Estimates for ideal, clean interfaces

[ML-predicted r²SCAN+rVV10] cubic LaCd(100)/monoclinic Gd3BiO3(001) interface (remark: this method failed a lab check: work of separation): work of separation = 2.16 J/m^2